compound	symmetry	system	method	result
a-Al17.6Si16.5Sr4.2O58N3.7	-	-	an ML model of a learned potential	mass density 2.82 g/cc
CaTiSiB2O8	No. 1	-	ML-HSE06, on the structure from r²SCAN	electronic contribution to the relative permittivity at the HSE06 level 3.32
Sc4SbN3	P63/mmc	-	ML-r2SCAN	modulus of rigidity (G) 99 GPa
Ag6GeO4(SO4)	No. 141	at 300 K	ML-r2SCAN	kL (no isotope scattering) 1.12 W/(m·K)